Neural-network predictions for known or invented materials (not calculations)

[ML-r2SCAN+rVV10] K4BaSrSb4O (space group P-1): average electron effective mass = 0.65 m_0
[ML-r2SCAN+U+rVV10] CsCdMnCl6 (space group C2): average electron effective mass = 10.1 m_0
[ML-r2SCAN+rVV10] RbCu(OH)4 (space group C2/m): average electron effective mass = 8.3 m_0
[ML-r2SCAN+U+rVV10] Cs2CoI4 (space group P2_1/m): average electron effective mass = 24.0 m_0
[ML-r2SCAN+U] Rb7Mn5V7W7O36 (space group C2/m): average electron effective mass = 8.9 m_0
[ML-r2SCAN+rVV10] Ba6SrCa2Be3O12 (space group P-1): average electron effective mass = 0.98 m_0
[ML-r2SCAN+rVV10] Sn10H13NO6 (space group P1): average electron effective mass = 0.95 m_0
[ML-r2SCAN meta-GGA] Sc2V2SbAs3Rh4 (space group C2): average electron effective mass = 1.53 m_0
[ML-r2SCAN+rVV10] U3TlB2Cl12O3 (space group P-1): average electron effective mass = 22.4 m_0
[ML-r2SCAN meta-GGA] Ca5Si2Sb3As3 (space group C2/c): average electron effective mass = 0.51 m_0
[ML-r2SCAN meta-GGA] Na6Nb5MoOF35 (space group P1): average electron effective mass = 48 m_0
[ML-r2SCAN+rVV10] RbGeSbBr6 (space group P312): average electron effective mass = 0.79 m_0
[ML-r2SCAN+rVV10] CaIn2Te4 (space group I-4): average electron effective mass = 0.48 m_0
[ML-r2SCAN meta-GGA] BaCa2MnZn3Te2O14 (space group P-1): average electron effective mass = 0.52 m_0
[ML-r2SCAN+rVV10] Ruddlesden-Popper Ca4Ti3O10: average electron effective mass = 0.92 m_0
[ML-r2SCAN meta-GGA] NaBiP4O12 (space group P2_1/c): average electron effective mass = 2.47 m_0
[ML-r2SCAN meta-GGA] La4Al2O9 (space group P2_1/c): average electron effective mass = 0.70 m_0
[ML-r2SCAN meta-GGA] Na5NI2 (space group Immm): average electron effective mass = 0.28 m_0
[ML-r2SCAN meta-GGA] RbCu2Ga3O6 (space group R-3m): average electron effective mass = 0.48 m_0
[ML-r2SCAN meta-GGA] MgBr2F8 (space group Cmc2_1): average electron effective mass = 2.60 m_0
[ML-r2SCAN+rVV10] RbBa2Cl5 (space group Immm): average electron effective mass = 0.77 m_0
[ML-r2SCAN+U] CuZn(AsO4)2 (space group P2_1/m): average electron effective mass = 5.7 m_0
[ML-r2SCAN meta-GGA] LiCdF3 (space group P-1): average electron effective mass = 0.59 m_0
[ML-r2SCAN+rVV10] Rb2Li2MgHgCl8 (space group P1): average electron effective mass = 0.86 m_0